Machine-learning estimates for known or invented materials

ML-r²SCAN run on Y3Ta4Ga3As3Pd4 (R-3m) finished: intensity reflection coefficient at 650 nm = 48.8 %
ML-r2SCAN+rVV10 run on HfZr3Rh4 (Pmmn) finished: intensity reflection coefficient at 650 nm = 54.1 %